Estimates for ideal, clean interfaces

Within ML-predicted r²SCAN+rVV10, Im-3m Ta(110) on R-3m LaCuO2(01-12) (remark: this method failed a lab check: work of separation) is found to have a work of separation (WoS) of 2.6 J m⁻².
D022 NbGa3(001) with a bcc Ta(110) overlayer was studied in ML-predicted r²SCAN+rVV10, where its work of separation (WoS) equals 4.6 J m⁻².